formula  space group  method  best-axis ρλ [×10⁻¹⁶ Ω m²]
ZrSc<sub>3</sub>Cr<sub>2</sub>Ir<sub>6</sub>  P-4m2, #115  ML-DFT-r2SCAN  16.3
Sc<sub>4</sub>YN<sub>4</sub>  I4/m, #87  ML-DFT-r2SCAN  19.8
SbSr  P6/mmm  ML-DFT-r2SCAN  13.2
InCrBr<sub>2</sub>F  P4/mmm, #123  ML-r²SCAN+U  67.0
Mg2Cd3In6  C2/m  ML-DFT-r2SCAN  10.9
Ta<sub>2</sub>WCr  P4/mmm, #123  ML-DFT-r2SCAN  6.16
Ni<sub>7</sub>Pt  Imm2, #44  ML-DFT-r2SCAN  6.30
Ba2AgZn3Sb4  P-4m2  ML-r²SCAN+rVV10  19.8
WFeNi3  C2/c  ML-DFT-r2SCAN  11.7
CaLa<sub>3</sub>In<sub>12</sub>  P4/mmm, #123  ML-DFT-r2SCAN  13.7
Y<sub>5</sub>V<sub>4</sub>  C2/m, #12  ML-DFT-r2SCAN  27.7
Cs<sub>8</sub>AlV<sub>12</sub>Mo<sub>3</sub>F<sub>48</sub>  R-3m, #166  ML-r²SCAN+U  289
Y2LaGa2  P4/mbm  ML-DFT-r2SCAN  17.5
YbPt<sub>2</sub>B  P6<sub>2</sub>22, #180  ML-DFT-r2SCAN  26.6
Li<sub>2</sub>CuTeS<sub>4</sub>  I-4, #82  ML-DFT-r2SCAN  36.0
LaCr<sub>2</sub>Ga<sub>6</sub>  P-31m, #162  ML-DFT-r2SCAN  23.7
SmCo₂Sn₄  Pnma  ML-DFT-r2SCAN  19.8
MnIn<sub>8</sub>FeAg<sub>8</sub>  Pmma, #51  ML-DFT-r2SCAN  13.5
LaFe2GeSi  I4mm  ML-DFT-r2SCAN  17.6
MgY4Ag  P4/mmm  ML-DFT-r2SCAN  18.0
Ce<sub>3</sub>As<sub>2</sub>S  Immm, #71  ML-DFT-r2SCAN  24.3
Sr<sub>6</sub>Y<sub>4</sub>Al<sub>10</sub>Ag<sub>20</sub>Sn  R-3m, #166  ML-DFT-r2SCAN  23.1
ZrZn<sub>3</sub>Rh<sub>6</sub>  P2<sub>1</sub>/m, #11  ML-DFT-r2SCAN  14.8
Sc2Ta2Al  Cmcm  ML-DFT-r2SCAN  11.5
ordered Hf<sub>0.5</sub>Zr<sub>0.5</sub>Pt<sub>2</sub>In  P-6m2, #187  ML-DFT-r2SCAN  12.4
Ba<sub>2</sub>Ag<sub>3</sub>In<sub>4</sub>Ga  P-4m2, #115  ML-DFT-r2SCAN  13.6
Mg<sub>4</sub>Pd<sub>3</sub>Co  P4/mmm, #123  ML-DFT-r2SCAN  13.7
AuSn<sub>5</sub>Ru<sub>4</sub>  I4/mmm, #139  ML-DFT-r2SCAN  15.0
ScMg<sub>2</sub>Pt  Cmcm, #63  ML-DFT-r2SCAN  12.2
Sc<sub>4</sub>CuZnN<sub>2</sub>  P-6m2, #187  ML-DFT-r2SCAN  15.5
AgAuAl2  I-4m2  ML-DFT-r2SCAN  10.9
Sr<sub>3</sub>GaFe<sub>6</sub>Rh<sub>6</sub>  C2/m, #12  ML-DFT-r2SCAN  23.7